Estimated by a model fitted to DFT

a film of Zn(0001) on Sr-terminated SrHfO3(101) (orthorhombic perovskite type) was studied in ML-r2SCAN+rVV10 (remark: this method failed a lab check: a work of adhesion's change between two substrates), where its work of separation equals 0.91 J/m².
Within ML-r2SCAN+rVV10, a film of Rh(001) on Na2O(111) (antifluorite type) (remark: this method failed a lab check: a work of adhesion's change between two substrates) is found to have a work of separation of 0.78 J/m².
Within ML-r2SCAN+rVV10, Ga4GeO8(20-1) [C2/m] on top of MgTe(10-10) [P6_3mc] is found to have a work of separation of 0.86 J/m².
Pt(100) [Fm-3m] on top of K2PdCl4(111) [P4/mmm] was studied in ML-r2SCAN+rVV10 (remark: this method failed a lab check: work of separation), where its work of separation equals 0.93 J/m².